Machine-learning estimates, not calculations

1. Pm-3m BaMoO3(110) on Pnma YScO3(001): ML-estimated r2SCAN+rVV10 (remark: this method failed a lab check: work of separation) work of interfacial separation 2.87 J/m2
2. P4/nmm TaMoN(001) on P63/mmc Hf(10-10): ML-estimated r2SCAN+rVV10 work of interfacial separation 3.28 J/m2
3. YCu₅(0001)/cubic CdSe(110) interface: ML-estimated r2SCAN+rVV10 (remark: this method failed a lab check: work of separation) work of interfacial separation 1.54 J/m2
4. NaYS₂(101̄1)/RbHoS₂(112̄0) interface: ML-estimated r2SCAN+rVV10 work of interfacial separation 0.7 J/m2